Surrogate-model predictions for materials that may not exist:

BrO47Ru11Tc [P1] | ML-r²SCAN | bulk modulus K: 10.8 GPa
amorphous Mg0.7Al0.3O1.15 on InGaAs2 | ML-r2SCAN with hybrid band edges (remark: a learned potential made the glass; this method failed a lab check) | electron injection barrier: 2.52 eV
amorphous yttrium boron zirconium oxynitride (Y0.7B0.22Zr0.08O1.082N0.305) | ML-r²SCAN (remark: a learned potential made the glass) | low-frequency dielectric constant: 17.8
YNH·NH3 [P21/c] | ML-r2SCAN+U+rVV10 | estimated energy gap: 2.96 eV
Mg3MoO5 [P-31m] | ML-r²SCAN | estimated energy gap: 0.29 eV
Fe2Pd3Rh [Cmmm], palladium hopping between interstitial positions, path: the easiest | ML-r2SCAN on a learned potential's paths | migration energy: 0.23 eV
amorphous Ge23Sb25Te5Se47 | ML-r2SCAN+D3 (remark: a learned potential made the glass) | energy of formation: -0.10 eV atom⁻¹
monolayer GaS on PtTe | ML-r2SCAN+rVV10 | Wad (unrelaxed): 0.26 J m-2
MgS8W4 [P-1] | ML-r²SCAN | conduction-band effective mass: 1.00 mₑ
Ca3InP3 [Pnma] | ML-r²SCAN | formation energy per atom: -1.16 eV atom⁻¹
Ag(111)/PtS2 monolayer junction | ML-r2SCAN+rVV10 | Wad (unrelaxed): 0.89 J m-2
H9Pt6ReSr2 [P-31m] | ML-r²SCAN | modulus of rigidity: 31.8 GPa
BeNb2CoSnGe [I4/m] | ML-r²SCAN | intraband plasma energy at the r2SCAN level: 2.07 eV
Ba2CIrSb [P4/mmm] | ML-r2SCAN+rVV10 | estimated energy gap: 0.00 eV
Ca2O15Sc4Y2Zn4 [Pna21] | ML-r²SCAN | conduction-band effective mass: 0.65 mₑ
B3CsO5 [P212121], neutral missing boron atom (VB), B-rich limit | ML-r²SCAN | formation energy E_f: 9.03 eV
C9H12O5 (0001) surface [P63/mmc] | ML-r²SCAN | r2SCAN-calculated adsorption energy E_ads for CO: -0.14 eV
SrGaF6 [R-3m] | ML-r²SCAN (remark: without LO-TO splitting) | highest Γ-point phonon frequency: 547 cm^-1
Ni6W7 (10-17) surface [R-3m] | ML-r2SCAN+rVV10 | work function Φ: 4.68 eV
HfTe2/WS2 monolayer junction | ML-r2SCAN+rVV10 with HSE06 band edges (remark: this method failed a lab check) | n-type barrier height: 1.06 eV
a-Sb0.48S0.32Se0.11Ge0.09 | ML-r2SCAN+rVV10 (remark: a learned potential made the glass) | tensile modulus: 24.3 GPa
ZrS3(001) (P21/m)/La2O3(0001) (P-3m1) | ML-r2SCAN+rVV10 with HSE06 band edges | VBM of the film relative to the substrate: -0.49 eV
CdO8P2Sr2 [R-3m] | ML-r²SCAN (remark: without LO-TO splitting) | highest Γ-point phonon frequency: 1099 cm^-1
P63mc InN(10-10) on I-4 Cu2ZnSnS4(100) | ML-r2SCAN+rVV10 with HSE06 band edges | VBM of the film relative to the substrate: -0.63 eV